In place of calculations or measurements, all entries below give a machine-learned model's estimate of what the named method would yield. Some random noise has been added.

Evaluating the pair binding energy (energy of the isolated neutral defects minus that of the neutral pair) for a complex of a single O atom replacing F and a single Au interstitial at nearest-neighbour separation in fluorite CaF2 with ML-HSE06 gives 1.92 eV.
We report the ML-HSE06 association energy (energy released on pairing, with all species neutral) for a defect pair in Hf0.5Zr0.5O2 in hafnia's polar orthorhombic form, with Hf and Zr in alternate (001) planes with a single Au atom replacing Zr next to Cd occupying one Hf site as 0.6 eV.
The ML-HSE06 prediction for the complex binding energy (sum of the two neutral formation energies minus that of the neutral pair) of vanadium at a site normally held by Ti paired with the Cl-on-O substitution at nearest-neighbour distance in TiO2 (I41/amd) is 1.0 eV.
The neutral-pair binding energy that ML-HSE06 assigns to the F interstitial in the first coordination shell of an interstitial Fe atom in bulk 2H-WS2 is 2.1 eV.
The neutral complex binding energy that ML-HSE06 assigns to hafnon, HfSiO4 containing one In atom in place of a host Si atom and a single Mn atom replacing Hf as nearest neighbours is 0.9 eV.
Property: defect-defect binding energy; system: an interstitial C atom directly beside Te occupying one O site in Ga2O3 (remark: all defects neutral); ML-HSE06 value: -0.71 eV.
